Surrogate-model predictions

4H-SiC, (Cd_{Si}–V_{C}) defect complex
functional: ML-DFT-HSE06
remark: shallow levels aren't counted
transition level above valence band (0/-1): 2.42 eV

cubic Y2O3 (Ia-3, no. 206), (Sn_{Y}–Fe_{i}) defect complex
functional: ML-DFT-HSE06
binding energy (positive if they attract) (Fermi level at the conduction band's bottom): 0.64 eV

alpha-GaN, (Be_{i}–Cu_{i}) defect complex
functional: ML-DFT-HSE06
binding energy (positive if they attract) (Be_i(+2) + Cu_i(-1) → Be_i–Cu_i(+1)): 1.92 eV

β-Ga2O3 (C2/m), Ti on Ga's site next to interstitial Li
functional: ML-estimated DFT-HSE06
remark: shallow levels aren't counted
transition level above valence band (+2/+1): 3.11 eV

corundum Al2O3, W_{i} migration, q=0
functional: ML-predicted DFT-r2SCAN
migration barrier: 2.63 eV

ZrO2 (P42/nmc), K migration by the interstitial mechanism, tetragonal, charge +1
functional: ML-predicted DFT-HSE06
migration barrier: 1.59 eV

α-quartz SiO2, (B_{Si}–Li_{Si}) defect complex
functional: estimated DFT-HSE06
binding energy (positive if they attract) (Fermi level at the valence band's top): 1.66 eV

diamond cubic Si (Fd-3m), interstitial Mn next to interstitial N
functional: ML-predicted DFT-HSE06
binding energy (positive if they attract) (Mn_i(+1) + N_i(0) → Mn_i–N_i(+1)): 2.12 eV

monoclinic HfO2 (P21/c), N on O's site next to a vacancy of Hf
functional: ML-estimated DFT-HSE06
binding energy (positive if they attract) (N_O(+4) + v_Hf(0) → N_O–v_Hf(+4)): 4.93 eV

AlN (P63mc), Mn migration by the interstitial mechanism, wurtzite, charge +1
functional: surrogate DFT-r2SCAN
migration barrier: 2.59 eV

HfZrO4 (Pc, no. 7), (Y_{Zr}–Zr_{i}) defect complex, an ordered alloy
functional: ML-predicted DFT-HSE06
remark: shallow levels aren't counted
transition level above valence band (+1/0): 4.48 eV

zinc blende ZnS (F-43m, no. 216), (C_{Zn}–Mn_{Zn}) defect complex
functional: ML-estimated DFT-HSE06
remark: shallow levels aren't counted
transition level above valence band (-1/-2): 3.15 eV

bixbyite In2O3, (Li_{In}–Co_{i}) defect complex
functional: ML-estimated DFT-HSE06
remark: shallow levels aren't counted
transition level above valence band (+2/+1): 0.4 eV

diamond-cubic Ge (Fd-3m, no. 227), (Zn_{Ge}–V_{Ge}) defect complex
functional: ML-DFT-HSE06
remark: shallow levels aren't counted
transition level above valence band (0/-1): 0.06 eV

InGaZnO4 (P2/m, no. 10), (Ti_{Ga}–V_{Ga}) defect complex, an ordered alloy
functional: estimated DFT-HSE06
binding energy (positive if they attract) (between neutral defects): 2.03 eV

rutile SnO2, tin interstitial paired with vanadium at an interstitial site
functional: ML-estimated DFT-HSE06
remark: shallow levels aren't counted
transition level above valence band (+3/+2): 1.96 eV

beta-Si3N4, (V_{N}–K_{i}) defect complex
functional: ML-predicted DFT-HSE06
remark: shallow levels aren't counted
transition level above valence band (-1/-2): 4.88 eV

zinc-blende AlAs (F-43m), Mg on Al's site next to interstitial F
functional: estimated DFT-HSE06
binding energy (positive if they attract) (Mg_Al(-1) + F_i(+1) → Mg_Al–F_i(0)): 0.73 eV

zinc blende GaP, (Ba_{Ga}–H_{i}) defect complex
functional: estimated DFT-HSE06
remark: shallow levels aren't counted
transition level above valence band (0/-2): 1.97 eV

rhombohedral LiTaO3, Al_{i} migration, q=+1
functional: ML-estimated DFT-r2SCAN
migration barrier: 1.52 eV

ZB GaAs, (Be_{Ga}–Fe_{i}) defect complex
functional: ML-estimated DFT-HSE06
binding energy (positive if they attract) (Be_Ga(-1) + Fe_i(0) → Be_Ga–Fe_i(-1)): 0.15 eV

2H-MoS2, (V_{S}–Mn_{i}) defect complex
functional: ML-DFT-HSE06
binding energy (positive if they attract) (v_S(-1) + Mn_i(+1) → v_S–Mn_i(0)): 2.53 eV